ML estimates for known or invented materials.

Calculations on a lithium interstitial defect (Li$_{\mathrm{i}}$) in O$_{5}$P$_{2}$ [P1, triclinic] with ML-HSE06 hybrid DFT (remark: further charges may be stable) yield a transition level above valence band (+1/0) of 5.81 eV.

With ML-HSE06 hybrid DFT, we obtain for boron on the nitrogen site (B$_{\mathrm{N}}$) in AlMn$_{2}$NO$_{2}$ [Cmc2$_{1}$, orthorhombic] (remark: further charges may be stable) a transition level above valence band (+1/0) of 0.95 eV.

Calculations on indium on the cadmium site (In$_{\mathrm{Cd}}$) in magnesium cadmium zinc telluride MgCd$_{2}$ZnTe$_{4}$ [I-4, tetragonal] with ML-HSE06 hybrid DFT (remark: further charges may be stable) yield a transition level above valence band (+1/0) of 1.99 eV.

Calculations on chlorine on the oxygen site (Cl$_{\mathrm{O}}$) in zinc vanadium oxide Zn$_{2}$V$_{2}$O$_{7}$ [C2/c, monoclinic] with ML-HSE06 hybrid DFT (remark: further charges may be stable) yield a transition level above valence band (+1/0) of 2.28 eV.